AlSb(110) (F-43m) on AlAs(110) (F-43m) by ML-r2SCAN+rVV10 with HSE06 band edges -> valence offset (film less substrate) 0.60 eV
P-3m1 ZrSe2(0001) on P21/m HfS3(001) by ML-r2SCAN+rVV10 with HSE06 band edges -> valence offset (film less substrate) 0.77 eV